Estimates, from a fitted model

# ML-estimated microhardness [GPa]; ML-estimated volume per atom [Å³ per atom]; ML-estimated compression modulus [GPa]
AlFe$_2$C | 7.8 10.54 180
cubic BaH$_6$ (Pm$\bar{3}$m, #221) | 1.6 11.79 20.0
Co0.41Zn0.59SeO3 | 3.6 13.31 49.2
CuGeS3 | 2.4 20.7 34.0
Te$_{0.7}$W$_{0.3}$ | 2.3 26.4 31.8
Rh$_{0.989}$Pt$_{0.009}$Os$_{0.01}$Sb$_{0.993}$S$_{0.993}$ | 11 18.23 137
Ti$_{2.44}$Ni$_2$Sn$_{0.56}$ | 7.8 14.72 148
Nb$_{0.9}$O$_{0.1}$ | 4.6 16.79 193